Approximate values from a learned model (not simulated directly).

amorphous Si83La12B5 oxynitride with 71% N was studied in ML-r²SCAN (remark: a learned potential made the glass), where its static dielectric constant ε_0 equals 9.9.
Within ML-r²SCAN, amorphous Al0.73La0.27O1.5 (remark: a learned potential made the glass) is found to have a static dielectric constant ε_0 of 13.1.
amorphous Ta0.5Ga0.45Te0.05O2.025 was studied in ML-r²SCAN (remark: a learned potential made the glass), where its static dielectric constant ε_0 equals 13.8.
amorphous Al0.4Mg0.39Si0.21O1.41 was studied in ML-r²SCAN (remark: a learned potential made the glass), where its static dielectric constant ε_0 equals 7.9.